a-Ge₀.₂₃Te₀.₁₇Se₀.₄₅S₀.₁₅ was studied in ML-r²SCAN+rVV10 (remark: a learned potential made the glass), where its dens. equals 4.17 g cm⁻³. Within ML-r²SCAN+rVV10, a-Si₀.₅₁Zr₀.₃₂Te₀.₁₇O₂ (remark: a learned potential made the glass) is found to have a dens. of 3.73 g cm⁻³. Within ML-r²SCAN+rVV10, a-Sn₀.₁₅Te₀.₃₅Se₀.₅ (remark: a learned potential made the glass) is found to have a dens. of 5.13 g cm⁻³. a-P₀.₁₃Se₀.₈₇ was studied in ML-r²SCAN+rVV10 (remark: a learned potential made the glass), where its dens. equals 3.99 g cm⁻³. a-AlSiBOxNy (Al:Si:B = 53:27:20, O:N = 88:12) was studied in ML-r²SCAN+rVV10 (remark: a learned potential made the glass), where its dens. equals 2.69 g cm⁻³. Within ML-r2SCAN meta-GGA, amorphous Ni69Ta12B19 (remark: a learned potential made the glass) is found to have a dens. of 10.21 g cm⁻³. Within ML-r²SCAN+rVV10, a-Al₀.₆₇La₀.₂₅Nb₀.₀₈O₁.₅₈ (remark: a learned potential made the glass) is found to have a dens. of 4.32 g cm⁻³. Within ML-r²SCAN+rVV10, a-As₀.₁₇Sb₀.₀₃Se₀.₈ (remark: a learned potential made the glass) is found to have a dens. of 4.37 g cm⁻³. a-Ge₀.₃₇Si₀.₂₉Se₀.₃₄ was studied in ML-r²SCAN+rVV10 (remark: a learned potential made the glass), where its dens. equals 4.15 g cm⁻³. Within ML-r²SCAN+rVV10, a-Sn₀.₅₂Mg₀.₄₈O₁.₅₂ (remark: a learned potential made the glass) is found to have a dens. of 5.33 g cm⁻³. Within ML-r²SCAN+rVV10, a-AlBScOxNy (Al:B:Sc = 48:45:7, O:N = 61:39) (remark: a learned potential made the glass) is found to have a dens. of 2.74 g cm⁻³. amorphous Sb14As8Y47Se31 was studied in ML-r²SCAN+rVV10 (remark: a learned potential made the glass), where its dens. equals 5.33 g cm⁻³.